Machine-learning estimates, not calculations

Calculations on a Be_Ge substitution paired with an Y_Ge substitution in quartz-type GeO2 with surrogate HSE06 (remark: shallow levels aren't counted) yield a CBM-referenced depth of ε(-1/-2) of 1.9 eV.

With ML-estimated HSE06, we obtain for the C_O-N_O complex in C-type Y2O3 (remark: shallow levels aren't counted) an energy of the 0/-1 transition below the conduction band bottom of 1.67 eV.

With estimated HSE06, we obtain for N on Si's site next to interstitial Be in diamond cubic Si (Fd-3m) (remark: shallow levels aren't counted) a CBM-referenced depth of ε(+1/-1) of 0.12 eV.

Calculations on the Bi_C substitutional defect paired with O on the C sublattice at nearest-neighbour distance in 4H-SiC with surrogate HSE06 (remark: shallow levels aren't counted) yield a transition level below conduction band (+3/+1) of 1.88 eV.